Estimated by a model fitted to DFT

We ran estimated DFT-HSE06 on a Ca–P defect pair (Ca_Si–P_Si) in α-quartz silica (remark: shallow levels aren't counted) and found that its transition level above valence band (+2/+1) is 0.51 eV.

We ran estimated DFT-HSE06 on a B–Ga defect pair (B_C–Ga_C) in 4H-silicon carbide (P63mc, #186) (remark: shallow levels aren't counted) and found that its transition level above valence band (0/-1) is 1.4 eV.

When an Ag substitutional on Ce complexed with an O antisite on the Ce site in ceria (CeO2) (Fm-3m) is calculated with ML-DFT-HSE06 (remark: shallow levels aren't counted), the transition level above valence band (-3/-5) is 2.94 eV.

We ran ML-DFT-HSE06 on a Nb–Na defect pair (Nb_Ga–Na_i) in α-gallium nitride (remark: shallow levels aren't counted) and found that its transition level above valence band (+3/+2) is 1.59 eV.

When a complex of an As-for-Hf substitution and a vanadium interstitial defect in m-hafnium oxide is calculated with estimated DFT-HSE06 (remark: shallow levels aren't counted), the transition level above valence band (+4/+2) is 2.28 eV.

When Ca on Si's site next to Hf on Si's site in β-Si3N4 (P63/m) is calculated with ML-estimated DFT-HSE06 (remark: shallow levels aren't counted), the transition level above valence band (0/-1) is 1.45 eV.

We ran surrogate DFT-HSE06 on S on O's site next to W on Ga's site in beta-Ga2O3 (C2/m) (remark: shallow levels aren't counted) and found that its transition level above valence band (+3/+2) is 1.85 eV.

We ran surrogate DFT-HSE06 on a vacancy–C defect pair (V_Se–C_i) in zinc blende ZnSe (remark: shallow levels aren't counted) and found that its transition level above valence band (+2/+1) is 0.85 eV.

We ran ML-estimated DFT-HSE06 on a Mg–Nb defect pair (Mg_Si–Nb_Si) in sinoite (disilicon dinitride oxide) (remark: shallow levels aren't counted) and found that its transition level above valence band (0/-1) is 1.49 eV.

When Sb on Ge's site next to interstitial Cl in diamond-cubic Ge (Fd-3m) is calculated with ML-predicted DFT-HSE06 (remark: shallow levels aren't counted), the transition level above valence band (+2/+1) is 0.33 eV.

We ran estimated DFT-HSE06 on an Al–Na defect pair (Al_Ti–Na_Ti) in anatase (titanium dioxide) (remark: shallow levels aren't counted) and found that its transition level above valence band (-2/-4) is 1.76 eV.

When a B–Na defect pair (B_In–Na_In) in CuAu-I ordered GaInAs2 (modeled as an ordered alloy) is calculated with ML-estimated DFT-HSE06 (remark: shallow levels aren't counted), the transition level above valence band (-1/-2) is 0.28 eV.

We ran estimated DFT-HSE06 on a Ga–Li defect pair (Ga_Zr–Li_i) in m-zirconia (remark: shallow levels aren't counted) and found that its transition level above valence band (+1/0) is 0.57 eV.

We ran ML-estimated DFT-HSE06 on a Fe–Cu defect pair (Fe_Ti–Cu_i) in tetragonal strontium titanate (I4/mcm, #140) (remark: shallow levels aren't counted) and found that its transition level above valence band (+3/+2) is 0.67 eV.

When a Na–Sr defect pair (Na_Hf–Sr_Hf) in HfZrO4 (HZO) (Pc, #7) (modeled as an ordered alloy) is calculated with surrogate DFT-HSE06 (remark: shallow levels aren't counted), the transition level above valence band (+1/0) is 0.76 eV.

When Te on O's site next to interstitial H in MgO (Fm-3m) is calculated with surrogate DFT-HSE06 (remark: shallow levels aren't counted), the transition level above valence band (+1/-1) is 4.97 eV.